These calculated values have been blurred a little, so none is exact.

Within approximate r2SCAN meta-GGA, the energy of the highest-lying transition state in which the impurity atom moves for v$_\text{Ag}$-mediated Pt$_\text{Ag}$ diffusion in fcc Ag comes to about 1.74 eV.
The table lists the approximate r2SCAN meta-GGA energy at the As site in bulk GaAs relative to the main interface site for Sb incorporated on the As sublattice at the In$_{0.25}$Ga$_{0.75}$As-on-GaAs(001) interface (1.56×10¹⁴ per cm²) as 0.01 eV.
If approximate r2SCAN meta-GGA is used for v$_\text{Ti}$-mediated Ge$_\text{Ti}$ diffusion in C54 TiSi$_{2}$, the resulting E$_{m}$ along [1 0 $\bar{1}$] is 3.84 eV.
Approximate HSE06 hybrid DFT predicts the association energy (positive if bound) for (Re$_\text{W}$–v$_\text{W}$)$^{-}$ formed from Re$_\text{W}^{+}$ + v$_\text{W}^{2-}$ for Re on W's site next to a vacancy of W in 2H-WSe2 (P63/mmc) (remark: the donor level of Re_W is probably too deep) to be 0.92 eV.
In the case of N$_\text{i}$–N$_\text{i}$ in 4H-SiC (remark: the host may rearrange around N_i–N_i(+2)), the (0/2+) level relative to the valence band maximum from approximate r2SCAN meta-GGA is about 0.9 eV.
For reference, the approximate HSE06 hybrid DFT E$_{m}$ along [0 1 0] for interstitial Ge (Ge$_\text{i}$) diffusion in orthorhombic YF$_{3}$ (q = +4) is about 1.80 eV.
In the approximate r2SCAN meta-GGA description of Au$_\text{Si}$–Te$_\text{Si}$ in Si-I, the association energy (positive if bound) for (Au$_\text{Si}$–Te$_\text{Si}$)$^{0}$ formed from Au$_\text{Si}^{-}$ + Te$_\text{Si}^{+}$ is about 1.21 eV.
Approximate r2SCAN meta-GGA puts the solute–vacancy binding energy E$_{b}$ (E$_{b}$ > 0 for attraction) for v$_\text{Ta}$-mediated Pd$_\text{Ta}$ diffusion in bcc Ta at 0.3 eV.
According to approximate r2SCAN meta-GGA, the impurity energy at the interface relative to the Ge interior for the Li interstitial at the interface between Ge and the Si(111) substrate (1.95×10¹⁴ per cm²) equals about -0.1 eV.
Here the work of separation without relaxation for phosphorene monolayer/Nb$_{2}$CS$_{2}$ is given by approximate r2SCAN+rVV10 as about 0.56 J/m².
Approximate r2SCAN meta-GGA predicts the E$_{c}$(In$_{0.25}$Ga$_{0.75}$As) - E$_{c}$(GaAs) for the In$_{0.25}$Ga$_{0.75}$As/GaAs(001) heterojunction to be -0.2 eV.
